Tl$_{3}$NpSb$_{3}$S$_{8}$ (R-3m) by ML-r²SCAN+rVV10 => CBM effective mass 0.4 m_e
AlGaAs (Al fraction 0.5)/AlAs heterojunction, pseudomorphic on InP(001) by ML-HSE06 + spin-orbit coupling (remark: this method failed a lab check) => conduction-band offset (AlAs minus Al$_{0.5}$Ga$_{0.5}$As) -0.1 eV
FeIr2 (Immm) by ML-r²SCAN, quasi-harmonic to first order => r²SCAN orientation-averaged coefficient of linear thermal expansion at 300 K 8 ppm/K
TiAl (101)–KTaO$_{3}$ (110) interface by ML-r²SCAN+rVV10 with HSE06 band edges => n-type barrier height -0.5 eV
Sr$_{5}$Ga$_{3}$ (I4/mcm) by ML-r²SCAN, quasi-harmonic to first order => r²SCAN orientation-averaged coefficient of linear thermal expansion at 300 K 19 ppm/K
amorphous Al62Si23P15 oxide by ML-r²SCAN+rVV10 (remark: a learned potential made the glass) => Young's modulus of elasticity 100 GPa
Ni$_{2}$AuPt (R-3m), (10-14) surface plane by ML-r2SCAN meta-GGA => vacuum work function 5.0 eV
AgGa$_{2}$AsS$_{2}$ (I-4m2), (112) surface plane, from the bulk band edges by ML-r²SCAN+rVV10 => ionization potential 5.4 eV
c-BN (110)–K interface by ML-r²SCAN with HSE06 band edges (remark: this method failed a lab check) => n-type barrier height 1.2 eV
Be6H10AuCl (P41) by ML-r²SCAN+rVV10 => hole effective mass m$_{p}$* 1.6 m_e
Pb3CaO4 (Pm-3m), (110) surface by an ML model of the study of adsorption in HSE06 (starting from r²SCAN's structures) => adsorption energy E$_{ads}$ of F at the HSE06 level 0.7 eV
trirutile-type Al$_{2}$TeO$_{6}$ by ML-r2SCAN meta-GGA => enthalpy of formation -2.4 eV atom⁻¹